Estimates, from a fitted model

# ML-estimated band gap [electron-volts]; ML-estimated atomic volume Ω [Å³ per atom]
K0.5Ge0.92Si0.08Pb1.75S4, 2.1 25.6
Hf6Sc2Sn2Ge2O23, 5.2 11.25
Zn0.95Hg0.05Te, 2.0 28.3
Cd0.83Na0.17VO3 (space group Pnma), 1.6 11.26
lithium cadmium tin arsenide LiCdSn3As3, 0.42 24.1
PdSb6Se10, 0.9 26.3
erbium platinum sulfide ErPt3S4, 1.0 18.50
copper silver iodide Cu0.05Ag0.95I, 2.7 33.3
RhCl0.06Br2.94, 1.5 25.7
Yb2Cu3H4Br2O7, 2.6 12.25
Al2Cd2Te2S3, 2.6 25.5
Ba3CoSbO7, 1.7 15.31
terbium thallium sulfide TbTl3S6, 1.5 25.5
GaAs0.91Sb0.09, 1.1 23.2
Sn0.9Si0.1Se2, 1.3 26.5
Sb1.99Ni0.01S3, 1.7 24.4
TlAuBr6, 1.4 32.4
Br2Pb3S2, 1.9 28.8
RbLuTe0.16S1.84, 3.5 26.9
BaRuBrO2, 1.3 19.15
Pr0.99Dy0.01InO3, 4.0 13.74
KCeO2, 3.0 17.75
lead iron niobium oxide PbFe0.72Nb0.28O3, 2.1 13.02
rubidium gallium oxide RbGaO2, 4.9 16.41
LaFeSi2O7, 2.9 12.02
Ga0.71In0.29P0.42Sb0.58, 1.0 26.1
Rb10Zn4Ge4S17, 3.3 28.0
strontium bismuth selenide SrBiSe3, 0.71 28.6
SnH12PtC0.32N3.68S6, 2.3 13.17
Sm0.8LuIn0.2Te3, 0.74 31.5
Zn0.3Co0.7CN2, 3.1 12.24
CdTe0.77Se0.23, 1.4 32.0